Note: every value here is a machine-learned estimate of the named method's result; none was calculated or measured. Some random noise has been added.

Density functional theory with ML-predicted HSE puts the complex binding energy (neutral pair from neutral constituents, energy cost of separating the pair) for Co on Y's site next to interstitial Sc in cubic Y2O3 (Ia-3) at 4.6 eV.
The relaxed separation work (lower of the values for leaving the impurity on the film or on the substrate) obtained with ML-predicted r²SCAN for Ni(001) deposited over 13.7 atoms of C per square nanometre on rock salt-type TiN(001) (remark: not checked against measurements) is 0.3 J/m².
The interface segregation energy (lowest-energy interface site minus semiconductor bulk site) obtained with ML-predicted r²SCAN for one Cu atom in an interstitial position in the interfacial region of RhGe/Ge(100) (remark: an idealized interface) is -1.46 eV.
For the interface segregation energy for one Si atom in place of a host Ge atom at the junction of Ni2Si (Co2Si type) and Ge(111) (remark: an idealized interface), the ML-predicted r²SCAN value is -0.3 eV.
Within ML-predicted r²SCAN, the relaxed separation work for a layer of Rh(001) on a substrate of spinel-type ZnAl2O4(001) with N at a coverage of 0.89 ML sandwiched between them (remark: not checked against measurements) comes to 0.36 J/m².
In the ML-predicted HSE description of the complex formed when the Ni_i defect joins a monovacancy with three Ga substituted in its first shell in diamond cubic Si (Fd-3m) (remark: all defects neutral), the interstitial trapping energy is 1.68 eV.
For the work of separation of NiAl(110) bonded to rhombohedral oxyfluoride-type YOF(0001) with Cr at 4.0 atoms per nm² in between (remark: this method failed a lab check: a work of adhesion's change between two substrates), ML-predicted r2SCAN+rVV10 yields 0.8 J/m².
